Surrogate-model predictions

Crystal; Functional; Remark; Work of separation [J/m²]
LuMg(100) on top of Nb₅Si₃(100); ML-predicted r²SCAN+rVV10; -; 3.3
Zn(0001)/MoO₃(100) interface; ML-predicted r²SCAN+rVV10; this method failed a lab check: a work of adhesion's change between two substrates; 0.7
RuP₂(010) on top of InF₃(011̄2); ML-predicted r²SCAN+rVV10; -; 1.2
Hf₂S(0001) on top of TiRu(111); ML-predicted r²SCAN+rVV10; -; 4.8
YIr₂(100) on top of Li₃As(0001); ML-predicted r²SCAN+rVV10; this method failed a lab check: work of separation; 1.8
Ni₃C(011̄2) on top of Au(110); ML-predicted r²SCAN+rVV10; -; 3.2
Im-3m Fe(110) on P21/c La2SiO5(100); ML-predicted r²SCAN+rVV10; this method failed a lab check: work of separation; 1
Ti₂O₃(0001) on top of CuInS₂(101); ML-predicted r²SCAN+rVV10; this method failed a lab check: work of separation; 1.8
Hf₃AlN(001) on top of cubic C(111); ML-predicted r²SCAN+rVV10; this method failed a lab check: work of separation; 5.5
LaRh₂(111) on top of ZrGe₂(010); ML-predicted r²SCAN+rVV10; -; 3.1
Pd₄S(100) on top of Y₂BiO₂(101); ML-predicted r²SCAN+rVV10; -; 2
Im-3m Nb(110) on R-3m AgScO2(0001); ML-predicted r²SCAN+rVV10; this method failed a lab check: work of separation; 2.3